Surrogate-model predictions for possibly hypothetical materials (not calculations)

According to an ML model of a dielectric-dependent hybrid + SOC, the β-AlGa0.75In0.25O3/β-Ga1.75In0.25O3 heterojunction, coherently strained to (001)-oriented β-Al1.25Ga0.75O3 (remark: this method failed a lab check) has a band offset CBM(β-In0.25Ga1.75O3) − CBM(β-AlIn0.25Ga0.75O3) of -0.76 eV.
According to an ML model of a dielectric-dependent hybrid + SOC, the SrTiO3/SrSnO3 heterojunction, coherently strained to (001)-oriented AgSbO3 (remark: this method failed a lab check) has a band offset CBM(SrSnO3) − CBM(SrTiO3) of 0.24 eV.
At the ML model of a dielectric-dependent hybrid + SOC level, the Ca0.5Sr0.5SnO3/BaZrO3 heterojunction, coherently strained to (001)-oriented LaYO3 (remark: this method failed a lab check) shows a band offset CBM(BaZrO3) − CBM(Sr0.5Ca0.5SnO3) of 1.59 eV.
At the ML model of a dielectric-dependent hybrid + SOC level, the PbTiO3/PbSnO3 heterojunction, coherently strained to (001)-oriented LaAlO3 (remark: this method failed a lab check) shows a band offset CBM(PbSnO3) − CBM(PbTiO3) of 0.30 eV.
According to an ML model of a dielectric-dependent hybrid + SOC, the PbGe0.75Ti0.25O3/KSb0.25Ta0.75O3 heterojunction, coherently strained to (001)-oriented BaSn0.25Ti0.75O3 (remark: this method failed a lab check) has a band offset CBM(KTa0.75Sb0.25O3) − CBM(PbTi0.25Ge0.75O3) of 0.42 eV.
According to an ML model of a dielectric-dependent hybrid + SOC, KTa0.5Sb0.5O3/NaTaO3 on SrTiO3(001) (remark: this method failed a lab check) has a band offset CBM(NaTaO3) − CBM(KTa0.5Sb0.5O3) of -0.75 eV.
At the ML model of a dielectric-dependent hybrid + SOC level, β-Al0.75Ga1.25O3/β-Al0.5In0.5GaO3 on β-Al0.25Ga1.75O3(010) (remark: this method failed a lab check) shows a band offset CBM(β-Al0.5In0.5GaO3) − CBM(β-Al0.75Ga1.25O3) of -0.93 eV.
According to an ML model of a dielectric-dependent hybrid + SOC, the β-Ga0.5Al1.5O3/β-Ga2O3 heterojunction, coherently strained to (010)-oriented β-Ga2O3 (remark: this method failed a lab check) has a band offset CBM(β-Ga2O3) − CBM(β-Al1.5Ga0.5O3) of -1.45 eV.
At the ML model of a dielectric-dependent hybrid + SOC level, the BaTiO3/PbSn0.75Zr0.25O3 heterojunction, coherently strained to (001)-oriented NdScO3 (remark: this method failed a lab check) shows a band offset CBM(PbZr0.25Sn0.75O3) − CBM(BaTiO3) of 0.52 eV.
At the ML model of a dielectric-dependent hybrid + SOC level, the β-In0.5Al0.5GaO3/β-Al0.25In0.5Ga1.25O3 heterojunction, coherently strained to (001)-oriented β-Ga2O3 (remark: this method failed a lab check) shows a band offset CBM(β-Al0.25In0.5Ga1.25O3) − CBM(β-Al0.5In0.5GaO3) of -0.16 eV.
According to an ML model of a dielectric-dependent hybrid + SOC, the NaSbO3/La0.5Bi0.5Al0.25Sc0.75O3 heterojunction, coherently strained to (001)-oriented LSAT (remark: this method failed a lab check) has a band offset CBM(La0.5Bi0.5Al0.25Sc0.75O3) − CBM(NaSbO3) of 1.76 eV.
At the ML model of a dielectric-dependent hybrid + SOC level, PbSn0.5Ti0.5O3/LaSc0.75In0.25O3 on LaAl0.75Ga0.25O3(001) (remark: this method failed a lab check) shows a band offset CBM(LaSc0.75In0.25O3) − CBM(PbSn0.5Ti0.5O3) of 2.52 eV.